Estimated by a model fitted to DFT

## HfGe₂ (010)/Nb₂AlC (0001)
estimated r2SCAN+rVV10 results
W_sep: 4.56 J m-2

## Nb₅N₆ (10-10)/NbC (100)
estimated r2SCAN+rVV10 results
W_sep: 2.51 J m-2

## rutile-structured IrO₂ (100)–Na (110) interface
estimated r2SCAN+rVV10 results
remark: this method has passed no lab check, and failed one on pairs that react
W_sep: 2.31 J m-2

## Pm-3m HoMg(100) on Pnma HfSi(210)
estimated r2SCAN+rVV10 results
W_sep: 2.53 J m-2

## PtSi (101)/IrGe (011)
estimated r2SCAN+rVV10 results
W_sep: 2.5 J m-2

## P63mc CuI(10-10) on Fd-3m Y2Ti2O7(100)
estimated r2SCAN+rVV10 results
W_sep: 0.56 J m-2

## ZrGe (001)/Pd₃Te₂ (110)
estimated r2SCAN+rVV10 results
W_sep: 2.26 J m-2

## Cmcm ZrSi2(010) on R-3 ZnTiO3(0001)
estimated r2SCAN+rVV10 results
remark: this method failed a lab check: work of separation
W_sep: 1.92 J m-2

## LaSn₃ (111)/Pd₄S (100)
estimated r2SCAN+rVV10 results
W_sep: 2.98 J m-2

## SrPd₅ (0001)/La₂GeI₂ (0001)
estimated r2SCAN+rVV10 results
remark: this method failed a lab check: work of separation
W_sep: 0.73 J m-2

## Pnnm Pd2B(110) on Fm-3m Rb2O(110)
estimated r2SCAN+rVV10 results
remark: this method failed a lab check: work of separation
W_sep: 1.33 J m-2

## I4/mcm Co2B(101) on Pm-3m TmAu(100)
estimated r2SCAN+rVV10 results
W_sep: 3.76 J m-2

## MoGe₂ (001)/PtCoO₂ (0001)
estimated r2SCAN+rVV10 results
W_sep: 5.1 J m-2

## P63/mmc WS2(0001) on I41/amd HfSiO4(101)
estimated r2SCAN+rVV10 results
W_sep: 0.48 J m-2

## Fm-3m Rb2PtCl6(111) on Fd-3m Si(111)
estimated r2SCAN+rVV10 results
W_sep: 1.4 J m-2

## P-3m1 Ag2F(01-11) on Pnma Pt3Ge2(001)
estimated r2SCAN+rVV10 results
W_sep: 1.63 J m-2

## P63/mcm Hf5Al3N(10-10) on I4/mcm Ta2B(001)
estimated r2SCAN+rVV10 results
W_sep: 4.07 J m-2

## BaO-terminated cubic perovskite-structured BaZrO₃ (001)–Be (0001) interface
estimated r2SCAN+rVV10 results
remark: this method failed a lab check: a work of adhesion's change between two substrates
W_sep: 0.88 J m-2

## Ti₅Al₂C₃ (0001)/B₆P (01-12)
estimated r2SCAN+rVV10 results
remark: this method failed a lab check: work of separation
W_sep: 5.32 J m-2

## NdSe (100)/V₃S (110)
estimated r2SCAN+rVV10 results
W_sep: 1.91 J m-2

## NdTe (100)/AlSb (110)
estimated r2SCAN+rVV10 results
remark: this method failed a lab check: work of separation
W_sep: 0.78 J m-2

## 1T'-MoTe₂ (001)/TiIr₃ (110)
estimated r2SCAN+rVV10 results
W_sep: 1.81 J m-2

## Fd-3m TiW(111) [bcc (111)] on R-3c Ga2O3(10-11)
estimated r2SCAN+rVV10 results
remark: this method failed a lab check: work of separation
W_sep: 4 J m-2

## P6/mmm La10Si8O3(10-10) on I41/amd Zr9S2(101)
estimated r2SCAN+rVV10 results
W_sep: 2.65 J m-2